Estimates for ideal, clean interfaces

MoP(0001) grown on CoB(001) by estimated r²SCAN+rVV10 → work of separation W<sub>sep</sub> 5.07 J m-2